We used a machine-learned model to estimate what the named method would give for every value below; these are not calculations or measurements. Some random noise has been added.

With the estimated r2SCAN functional, the interface segregation energy for In (body-centred tetragonal) on Si(110) with an interstitial W atom at the interface (remark: an idealized interface) works out to about -1.6 eV.
The estimated r2SCAN result for the bulk-to-interface transfer energy (dopant energy at the best interface site minus that in the semiconductor) of the Au_i defect in the interfacial region of TaV2 (relaxed from COD 1527465)/Si(110) (remark: an idealized interface) is -3.20 eV.
Question: For substitutional N on the Si site at the interface of SiGe(001) with an overlayer of Ti5Si3 (Mn5Si3 type) (remark: an idealized interface), what is the segregation energy in estimated r2SCAN? Answer: -4.9 eV.
For the interfacial segregation energy (energy at the preferred interface site, taking the semiconductor interior as zero) of a single Pt interstitial placed at the LaGe (relaxed from COD 7222537)-on-Si(111) interface (remark: an idealized interface), estimated r2SCAN yields about -3.0 eV.
Using estimated r2SCAN, we find that the dopant segregation energy (positive if the dopant prefers the semiconductor interior to every interface site) for Sb occupying one Si site located at the Si(110)/Ag boundary (remark: an idealized interface) is about -1.2 eV.
Within estimated r2SCAN, the energy of segregation (dopant at the optimal interface site minus dopant in the semiconductor) for Sb substituting for Si at the buried interface of Ir2Si-covered Si(110) (remark: an idealized interface) comes to about -1.02 eV.
With exchange and correlation described by estimated r2SCAN, the interface segregation energy (referenced to the dopant inside the semiconductor, negative if the best interface site attracts it) for the Ti_i defect at the interface of Si(110) with an overlayer of YGe (remark: an idealized interface) is -1.7 eV.
Using estimated r2SCAN, we find that the interfacial segregation energy for an interstitial Li atom at the interface of a-SiO2 on Si(001) (remark: an idealized interface; a learned potential made the glass) is -1.6 eV.
We consider the V/Si(110) heterointerface hosting the Se-on-Si substitution (remark: an idealized interface), for which the estimated r2SCAN interface segregation energy (lowest-energy interface site minus semiconductor bulk site) is -1.7 eV.
Checked the estimated r2SCAN minimum segregation energy (interface minus semiconductor interior, at the most favourable site) for one B atom in an interstitial position in the interfacial region of PtSn4/Si(110) (remark: an idealized interface) and got -3.4 eV.
Entry for the Mg_Si substitutional defect located at the Si(001)/a-HfO2 boundary (remark: an idealized interface; a learned potential made the glass): estimated r2SCAN segregation energy = -1.5 eV.
According to estimated r2SCAN, the solute segregation energy (energy with the dopant at its preferred interface site less that with it in the semiconductor) for Na at an interstitial site at the interface that Si(001) forms with Pd2B (remark: an idealized interface) equals -1.8 eV.
We report the estimated r2SCAN segregation energy per atom (most stable interface position minus a position inside the semiconductor) for NiGe (MnP type) on SiGe(001) with the Be-on-Si substitution at the interface (remark: an idealized interface) as about -0.7 eV.
Applied to a substitutional Te atom at the interface of Cr (bcc) on Si(111) (remark: an idealized interface), estimated r2SCAN gives the segregation energy (final minus initial energy as the dopant leaves the semiconductor interior for the best interface site) as about -1.8 eV.
Using estimated r2SCAN, we find that the energy of segregation (dopant at the optimal interface site minus dopant in the semiconductor) for an interstitial Cl atom at the Y3Si5/SiGe(110) interface (remark: an idealized interface) is -4.20 eV.
Result for an interface between Mo3Si and Si(110) containing Mg on the Si sublattice (remark: an idealized interface), estimated r2SCAN level, interface segregation energy (lowest-energy interface site minus semiconductor bulk site): -3.1 eV.
